Output of a DFT surrogate (not simulated directly):

CaTi2Al2BiO10 (space group P21/c), at 300 K by ML-r²SCAN => isotopically pure κph 3.7 W m⁻¹ K⁻¹
amorphous Sb38Se33Ge29 by ML-r2SCAN+rVV10 (remark: a learned potential made the glass) => gravimetric density 5.36 g/cm3
HfIr3 on AlAs(110) by ML-r²SCAN => interface energy per unit area 0.81 J/m^2
N6W2F12 (space group P21/c) by ML-r2SCAN+rVV10 => estimated Eg 1.47 eV
C7H7MgNO6 (space group Pmc21, No. 26) by ML-r2SCAN+rVV10 => modulus of elasticity in shear 13.8 GPa
Y5In2O (space group Pnma, No. 62) by ML-r2SCAN+rVV10 => K0 66 GPa
In0.1875Al0.8125N/Mg0.375Zn0.625O on ZnO(0001) by ML-HSE06+SOC (remark: this method failed a lab check) => valence band offset (In0.1875Al0.8125N relative to Mg0.375Zn0.625O) -0.03 eV
WN(0001) on a CaSrTi2Se6(110) (I4mm) [perovskite (100)] substrate by ML-r2SCAN+rVV10 with HSE06 band edges (remark: this method failed a lab check) => n-SBH 0.03 eV
K4LiMgTaNiAs4 (space group I222, No. 23) by ML-r²SCAN (remark: without LO-TO splitting) => highest Γ-point phonon frequency 380 cm-1
NbGa3 deposited on α-Ga2O3(0001) by ML-r²SCAN => interface energy per unit area 1.25 J/m^2
amorphous Zn61W22Co11Ge6 oxide by ML-r2SCAN+rVV10 (remark: a learned potential made the glass) => Young's modulus 67 GPa
amorphous Zr79Nb14Te4Ge3 oxide by ML-r2SCAN+rVV10 (remark: a learned potential made the glass) => gravimetric density 5.38 g/cm3